Estimated by a model fitted to DFT

ML-HSE06 predicts that Y replacing an Al atom beside substitutional N on the O sublattice in theta-Al2O3 (space group C2/m) has a complex binding energy, N_O(+3) + Y_Al(+1) → N_O–Y_Al(+4) of 0.2 eV.
ML-predicted HSE06 predicts that Cl substituting for S and Zn substituting for W side by side in 2H-WS2 (space group P63/mmc) has a Fermi-level-dependent binding energy at the valence band's top of 1.05 eV.
ML-HSE06 gives a complex of Sc replacing a Hf atom and a Si_Hf substitution in monoclinic HfO2 (space group P21/c) an energy lowering upon pairing, Sc_Hf(+1) + Si_Hf(+1) → Sc_Hf–Si_Hf(+2) of 0.48 eV.
estimated HSE06 predicts that a nearest-neighbor pair of a Fe_i interstitial and a N_O substitution in c-In2O3 has a binding energy (positive if they attract) (N_O(+3) + Fe_i(+2) → N_O–Fe_i(+5)) of -1.45 eV.
estimated HSE06 gives an interstitial Li atom paired with a single Te atom replacing Si at nearest-neighbour distance in diamond cubic Si (space group Fd-3m) a binding energy of the neutral pair of 0.43 eV.
ML-HSE06 predicts that the nearest-neighbour pair of the La-on-Si substitution and a single P atom replacing Si in beta-Si3N4 (space group P63/m) has a pair binding energy (La_Si(-1) + P_Si(-1) → La_Si–P_Si(-2)) of 0.28 eV.
estimated HSE06 gives F on As's site next to O on As's site in zinc-blende GaAs a fixed-charge binding energy for F_As(0) + O_As(-1) → F_As–O_As(-1) of 0.91 eV.
surrogate HSE06 predicts that the Co_i defect and a single H interstitial on neighbouring sites in 3C-SiC (space group F-43m) has a defect-pair binding energy for Co_i(+1) + H_i(+1) → Co_i–H_i(+2) of 0 eV.
ML-predicted HSE06 gives a single P atom replacing Zn adjacent to the Be-on-In substitution in InGaZnO4 (space group P2/m) (an ordered alloy) a binding energy of the complex formed via Be_In(-1) + P_Zn(+1) → Be_In–P_Zn(0) of 0.59 eV.
ML-HSE06 gives the nearest-neighbour configuration of O at an interstitial site and Hf substituting for Ga in wurtzite GaN (space group P63mc) a binding energy with the Fermi level at the valence band's top of 0.22 eV.
ML-predicted HSE06 gives a nearest-neighbor pair of a Re atom occupying a Zn site and F replacing an O atom in wurtzite ZnO a charge-conserving binding energy for F_O(+1) + Re_Zn(+3) → F_O–Re_Zn(+4) of -1.83 eV.
ML-HSE06 gives the nearest-neighbour configuration of substitutional Mo on the Ga site and the N interstitial in monoclinic Ga2O3 a charge-conserving binding energy for Mo_Ga(+2) + N_i(+2) → Mo_Ga–N_i(+4) of -1.24 eV.
ML-HSE06 gives a complex of a Sr atom occupying a Zr site and an extra, interstitial Cu atom in monoclinic ZrO2 an energy gain upon Sr_Zr(-2) + Cu_i(+1) → Sr_Zr–Cu_i(-1) of 0.65 eV.